Crystal	Space group	Case	Functional	Remark	Result
P42/mnm ZnF2(110) contacted by Pnma PtSi(100)	-	-	ML-r²SCAN+rVV10 with HSE06 band edges	this method failed a lab check	hole barrier 4.84 eV
Hf6AuPt	P2/m	-	ML-DFT (r2SCAN)	-	daylight through a 10 nm film 20.2 %
SrCeTeAs2H2O9	C2/c	-	ML-r²SCAN+rVV10	-	elastic constant (C12) 34 GPa
Sc4IrGe12	Im-3m	-	ML-DFT (r2SCAN)	-	absorption of a small sphere in water (400 to 700 nm) 10.6 μm²/μm³
La2AlRh4As3	P-4m2	-	ML-DFT (r2SCAN)	-	bulk over shear modulus 3.18
TlInCr2O8	C2/m	at 300 K	ML-r²SCAN+U	-	frequency below which heat is carried (50%) 64.7 cm-1
CaBi	P21/m	-	ML-DFT (r2SCAN)	-	interband ε2 (0.75 eV) 3.35
W23H32Se6	P1	-	ML-r²SCAN+rVV10	-	gap slope with pressure -16 meV/GPa
R-3m KYS2(10-14) contacted by Im-3m Cr(110)	-	-	ML-r²SCAN+rVV10 with HSE06 band edges	this method failed a lab check	hole barrier 2.87 eV
Sr3V16Zn5Ga8Ni4	P31m	-	ML-DFT (r2SCAN)	-	reflectance (550 nm) 54.1 %
Mg2V5CrPd5Au3	I4/mmm	-	ML-DFT (r2SCAN)	-	colour CIELAB (L*) 80.5
Rb4In3Br10	I4/mmm	-	ML-r²SCAN+rVV10	-	lowest plasma frequency 0.44 eV
MnInTiTe3	C2	-	ML-r²SCAN+rVV10	-	elastic constant (C13) 17 GPa
Fe2Ag2Ir4Au	Cmmm	-	ML-DFT (r2SCAN)	-	plasmonic quality −ε1/ε2 at 633 nm 0.39
Ti15IrO32	C2	-	ML-r²SCAN+U	-	magnetic moment 0.012 μB/atom
C11H13K3O3	P21	-	ML-r²SCAN + SOC	-	r2SCAN gap with the coupling 4.24 eV
SrNiZn3	Cmcm	-	ML-DFT (r2SCAN)	-	lowest plasmon 11.6 eV
CsNa2SnO4	I222	-	ML-r²SCAN+U	-	density 4.04 g/cm³
Rb2CsCl3	Pmc21	-	ML-r²SCAN+rVV10 shifted to the HSE06 gap	-	refractive index at 589 nm (along c) 1.60
Eu3MgAg2AsPd6	P4/nmm	-	ML-DFT (r2SCAN)	-	resistivity times mean free path along best axis 19.7 ×10⁻¹⁶ Ω m²
ordered BaS0.5Se0.5	P4/nmm	-	ML-HSE06+D3	-	density 4.84 g/cm³
AlVMoO6	P42nm	at a temperature of 300 K	ML-r²SCAN+U	-	median lifetime (heat carriers) 4.9 ps
SrZrGe	P4/nmm	-	ML-r²SCAN+rVV10	-	elastic constant (C44) 28.8 GPa
HfTa4Ru5	P4/mmm	-	ML-DFT (r2SCAN)	-	mean interband ε2 from 800 to 2500 nm 31.1